However they are worded, all statements below give machine-learned estimates of the named method's results, not calculations or measurements. Some random noise has been added.

The binding energy (positive if they attract) (between neutral defects) for a Sc-for-Ge substitution complexed with a Ni-for-Ge substitution (ScGe–NiGe) in zinc-blende Si<sub>0.5</sub>Ge<sub>0.5</sub> (modeled as an ordered alloy), according to ML-predicted HSE06, is 0.9 eV.
Note on the tellurium-hafnium pair (Te(Si)–Hf(i)) in silicon (Si): Eb (neutral pair from neutral constituents, energy cost of separating the pair) with ML-predicted HSE06 is 0.6 eV.
For Cl at a substitutional site complexed with F at a substitutional site in diamond-cubic Ge, ML-predicted HSE06 gives the pair binding energy (energy cost of separating the pair) for neutral defects as 2.2 eV.
Our ML-predicted HSE06 estimate of the total binding energy (fully separated minus clustered, neutral charge states throughout) for a monovacancy with two Se and one Zn substituted in its first shell in diamond-cubic Ge (Fd-3m) is 5.4 eV.
For a defect pair of the iron interstitial and an antimony-on-silicon substitution (Fe_{i}–Sb_{Si}) in zinc blende SiGe (ordered alloy), the pair binding energy for neutral pair from neutral constituents (positive means attraction) at the ML-predicted HSE06 level of theory is -0.1 eV.
Going by ML-predicted HSE06, the pair binding energy for neutral pair from neutral constituents (positive means attraction) for Hf on Si's site next to interstitial H in diamond cubic Si (Fd-3m) should be about 1.2 eV.
Density functional theory with ML-predicted HSE06 puts the binding energy for neutral defects (> 0 is attractive) for the Hf$_\text{i}$–Zn$_\text{Si}$ complex in diamond cubic Si at 2.4 eV.
The value we adopt for the ML-predicted HSE06 association energy for neutral pair from neutral constituents (positive if bound) of the Cl$_\text{i}$-As$_\text{Ge}$ associate in α-Ge is about 0.75 eV.
Modelling substitutional In complexed with substitutional Li in diamond cubic Si (Fd-3m, no. 227) with ML-predicted HSE06, one finds that the binding energy (positive if they attract) (between neutral defects) is 1.96 eV.
System: an extra F atom between lattice sites attached to a monovacancy with three Sn substituted in its first shell in diamond cubic Si (Fd-3m) (remark: all defects neutral); functional: ML-predicted HSE06; binding energy of the added interstitial: about 2.6 eV.
Within ML-predicted HSE06, the interstitial trapping energy for the Nb_i defect attached to the vacancy-dopant cluster Ge4V in elemental silicon (remark: all defects neutral) comes to 2.8 eV.
